Estimated by a model fitted to DFT

- rhombohedral CrCl3(0001)/hexagonal K3Sb(0001) junction: surrogate r2SCAN+rVV10 work of separation 0.31 J/m²
- hexagonal TaB2(0001)/cubic ScPt3(111) junction: surrogate r2SCAN+rVV10 work of separation 5 J/m²
- monoclinic Pt3Si(11-1)/L12 HfIr3(110) junction: surrogate r2SCAN+rVV10 work of separation 4.41 J/m²
- C15 YPt2(100)/cubic ZrB12(100) junction: surrogate r2SCAN+rVV10 work of separation 3.89 J/m²
- trigonal La2O3(0001)/rhombohedral Ba2PCl(10-14) junction: surrogate r2SCAN+rVV10 work of separation 0.74 J/m²
- cubic LaH2(111)/cubic LaMg2(111) junction: surrogate r2SCAN+rVV10 work of separation 1.23 J/m²
- cubic Rb2PbCl6(110)/columbite CaNb2O6(010) junction: surrogate r2SCAN+rVV10 work of separation 0.32 J/m²
- monoclinic TaSb2(20-1)/A15 Nb3Au(100) junction: surrogate r2SCAN+rVV10 work of separation 2.72 J/m²